ML estimates.

Hf6Al2P in P-62m / ML-r²SCAN / negative ratio of transverse to axial strain: 0.26
Nb3Ge(100)/KNbO3(100) / ML-r2SCAN+rVV10 / shortest interfacial contact distance: 2.0 Å
Sr2Rh3Ir in R-3m / ML-r²SCAN / E_coh with spin-orbit coupling: 4.6 eV per atom
Li3PSe4 in I-42m / ML-r2SCAN+rVV10 shifted to the HSE06 gap / birefringence Δn at 589 nm: 0.03
ZnGa4Sb4S in R3m, Zn vacancy, Δμ at the growth limit of lowest defect ΔHf / ML-r2SCAN with HSE06 band edges (remark: further charges may be stable) / formation energy in the -1 charge state with the Fermi level at the valence band maximum: 1.1 eV
Fe5Si8 in I4/m / ML-r²SCAN / Fermi-level spin polarization magnitude: 2 %
InBi2Te in P4/mmm / ML-r²SCAN / elastic constant C12: 43 GPa
NbAs2(10-1)/IrSi(111), lattice match 4 / ML-r2SCAN+rVV10 / Φ(NbAs2) − Φ(IrSi): 0.2 eV